# Learned estimates of DFT results (not first-principles results)

Calculations on Br2CuHINaSe2 (Fmm2) with ML-HSE06 yield a predicted band gap of 1.98 eV. With ML-HSE06, we obtain for SiTeS4 (P21/c) a predicted band gap of 2.31 eV. With ML-G0W0 with spin-orbit coupling, we obtain for Cs2O2 (Immm) a predicted band gap of 4.07 eV. With ML-HSE06, we obtain for Na2CdO2 (C2/c) a predicted band gap of 2.32 eV. Calculations on NiO6Sr2Te (R-3) with ML-HSE06 yield a predicted band gap of 3.88 eV. With ML-HSE06, we obtain for Ba2CuO6Sb (I4/m) a predicted band gap of 1.94 eV. Calculations on Ba2HgGe3F20 (P1) with ML-HSE06 yield a predicted band gap of 2.90 eV. With ML-HSE06, we obtain for MnReO3Cl3 (R3) a predicted band gap of 3.14 eV. With ML-HSE06, we obtain for PtS5Ta2 (Cmcm) a predicted band gap of 0.00 eV. Calculations on YScS3 (Cmcm) with ML-HSE06 yield a predicted band gap of 1.26 eV. Calculations on Ge7K2Se13Sn (C2) with ML-G0W0 with spin-orbit coupling yield a predicted band gap of 2.44 eV. With ML-DD-RSH-CAM with spin-orbit coupling, we obtain for Mg3N4W (Cm) a predicted band gap of 5.16 eV. With ML-HSE06, we obtain for AsGaInP (Pmm2) a predicted band gap of 1.02 eV. Calculations on Rb2PdBrCl3 (Amm2) with ML-HSE06 yield a predicted band gap of 2.90 eV. Calculations on CrCl3·9H2O (R3) with ML-HSE06 yield a predicted band gap of 5.50 eV. Calculations on Ra3Te4Zn (Pnma) with ML-GW (G₀W₀@r2SCAN) yield a predicted band gap of 2.92 eV.